ML-r2SCAN gives BaYbFe6Pt2Sb24 [R-3] a compression modulus of 85 GPa.
ML-r2SCAN gives LaHfAlZnNi [R3m] a plasma frequency of 2.72 eV.
ML-r²SCAN+rVV10 gives W2C(111) with a Pt(111) overlayer (remark: this method failed a lab check) a separation work of 4.24 J m⁻².
ML-HSE06 gives Na4InIrSe5 [P21/c] an ε_∞ of 6.11.